Surrogate-model predictions

wurtzite AlN in P63mc, O_N-O_N complex / estimated HSE06 (remark: shallow levels aren't counted) / 0/-2 ionization level above the VBM 5.57 eV
bixbyite Sc2O3, C on Sc's site next to interstitial Sc / estimated HSE06 (remark: shallow levels aren't counted) / transition level above valence band (-3/-4) 5.58 eV
diamond cubic Si in Fd-3m, Cl atom at an interstitial site paired with an extra, interstitial K atom / ML-predicted HSE06 (remark: shallow levels aren't counted) / +1/0 level relative to the VBM 0.91 eV
rhombohedral LaAlO3 in R-3c, complex of a single Ni atom replacing Al and one Na atom in place of a host La atom at nearest-neighbour separation / ML-estimated HSE06 (remark: shallow levels aren't counted) / transition level above valence band (0/-1) 0.73 eV
alpha-quartz SiO2 in P3221, Sb_Si-Si_O pair / ML-HSE06 (remark: shallow levels aren't counted) / ε(0/-1) referenced to the valence band edge 4.7 eV
ferroelectric orthorhombic HfO2, La on the Hf sublattice and Na occupying one Hf site side by side / ML-estimated HSE06 (remark: shallow levels aren't counted) / ε(-2/-4) referenced to the valence band edge 1.91 eV
bulk 2H-MoS2, Ta_Mo substitutional defect immediately neighbouring Ga on the Mo sublattice / estimated HSE06 (remark: shallow levels aren't counted) / energy of the 0/-1 transition above the valence band top 0.12 eV
α-Al2O3, Sb on Al's site next to Zr on Al's site / surrogate HSE06 (remark: shallow levels aren't counted) / transition level above valence band (-1/-2) 7.13 eV
zircon-type ZrSiO4, nearest-neighbour pair of Fe substituting for Zr and the Al_Si substitutional defect / ML-HSE06 (remark: shallow levels aren't counted) / (+1/0) level measured from the valence band maximum 0.58 eV
monoclinic Ga2O3, molybdenum at a gallium site beside calcium replacing a gallium atom / surrogate HSE06 (remark: shallow levels aren't counted) / +1/0 thermodynamic level (from VBM) 2.44 eV
4H-SiC in P63mc, nearest-neighbor pair of substitutional Ti on the Si sublattice and a Pd_Si substitution / estimated HSE06 (remark: shallow levels aren't counted) / E(-1/-2) − E_VBM 2.34 eV
zinc-blende InP, nearest-neighbour configuration of a vacancy left by a missing P atom and the N_P substitutional defect / estimated HSE06 (remark: shallow levels aren't counted) / +1/-1 thermodynamic level (from VBM) 1.07 eV
Hf0.5Zr0.5O2 in hafnia's polar orthorhombic form, with Hf and Zr in alternate (001) planes, Mn on Zr's site next to interstitial N / ML-HSE06 (remark: shallow levels aren't counted) / transition level above valence band (0/-1) 2.84 eV
zinc-blende AlAs, interstitial chromium beside substitutional sodium on the aluminum sublattice / surrogate HSE06 (remark: shallow levels aren't counted) / +1/0 ionization level above the VBM 0.14 eV
monoclinic ZrO2, O vacancy directly beside Re occupying one Zr site / estimated HSE06 (remark: shallow levels aren't counted) / 0/-1 charge-state transition energy above the VBM 4.47 eV
bixbyite In2O3 in Ia-3, C_O-S_O complex / ML-predicted HSE06 (remark: shallow levels aren't counted) / thermodynamic charge transition level (+8/+6) from the valence band 0.38 eV
C in Fd-3m, V_C-K_i complex / surrogate HSE06 (remark: shallow levels aren't counted) / thermodynamic 0/-1 level above the valence band 2.46 eV
hexagonal GaN, Cu at a site normally held by Ga adjacent to a vacant N site / estimated HSE06 (remark: shallow levels aren't counted) / transition level above valence band (+2/+1) 0.23 eV